Ti5Sb6 in P-3m1
functional: ML-DFT (r2SCAN)
bulk modulus: 80 GPa

In1 Pt2 Th2 in P4/mbm
functional: ML-DFT (r2SCAN)
bulk modulus: 119 GPa